ML estimates for possibly hypothetical materials (not calculations).

[ML-r2SCAN+rVV10] Sr2MgInAs2P (Pca21): vibrational free energy (1000 K) = -417 meV/atom
[ML-r2SCAN+rVV10 shifted to the HSE06 gap] B6H8Cu2I2N2 (P-1): Abbe number = 18.8
[ML-r2SCAN+U+rVV10 shifted to the HSE06 gap] NH4VBr3 (P63): onset of direct absorption at 1 per μm = 4.28 eV
[ML-r2SCAN+SOC] C3H6ClN3S2 (C2/c): conduction spin splitting = 0.0 meV
[ML-DFT (r2SCAN)] Ta8Mg (I4/mmm) (remark: probably metallic, and in good metals electrons carry most of the heat): minimum lattice thermal conductivity = 0.621 W/(m K)
[ML-DFT (r2SCAN)] Mg2Si2As3P (C2), at 300 K: median free path (heat carriers) = 227 nm
[ML-r2SCAN+rVV10] SrSbTe4 (C2/m): resistivity times mean free path along worst axis = 46.0 ×10⁻¹⁶ Ω m²
[ML-DFT (r2SCAN)] In2Ge7 (P31m): states at Fermi level = 0.155 per eV per atom
[ML-DFT (r2SCAN)] ZrTi3Ga3Rh5 (P21): elastic constant (C66) = 80.4 GPa
[ML-r2SCAN+U] SiZn2O6 (C2/c), at 300 K: lattice thermal conductivity in 100 nm grains = 2.64 W/(m K)
[ML-DFT (r2SCAN)] CuZnGa4 (I4/mcm): elastic constant (C44) = 38.3 GPa
[ML-DFT (r2SCAN)] Co2RuSn4 (R-3m): states at Fermi level = 0.60 per eV per atom